Estimates for ideal, clean interfaces

crystal	theory	remark	work of separation [J/m²]
P6/mmm ThIr5(10-10) on F-43m SiC(110)	ML-estimated r²SCAN+rVV10	this method failed a lab check: work of separation	3.78
film of hexagonal BN(0001) on KHoS2(0001)	ML-estimated r²SCAN+rVV10	-	0.2
film of MoP(0001) on CuAu(101)	ML-estimated r²SCAN+rVV10	-	3.7
film of NbRu(111) on AlP(111)B	ML-estimated r²SCAN+rVV10	this method failed a lab check: work of separation	3.47
Fm-3m Cu(100) on F-43m NiMnSb(111)	ML-estimated r²SCAN+rVV10	-	2.83
film of RuAl(100) on HfN(100)	ML-estimated r²SCAN+rVV10	-	4.07
film of V(100) on In2Si2O7(110)	ML-estimated r²SCAN+rVV10	this method failed a lab check: work of separation	2.93
film of BaSnO3(110) on LaLuO3(001)	ML-estimated r²SCAN+rVV10	-	3.02